Pd3Au4Bi in I4/mmm, tetragonal
functional: ML-r2SCAN
plasma energy: 4.80 eV

Na2LuYTe4 in P2/m, (31-1) surface
functional: ML-r²SCAN+rVV10
ionization potential: 5.08 eV

BaSb4Se7 in C2/m, monoclinic
functional: ML-HSE06
predicted bandgap energy: 0.90 eV

ScInSe2 in R-3m, rhombohedral, phosphorus-for-selenium substitution (P(Se))
functional: an ML model of the study of a defect (r²SCAN+rVV10, against HSE06's band edges)
remark: further charges may be stable
defect formation energy at mid-gap under the most favorable growth conditions: 0.10 eV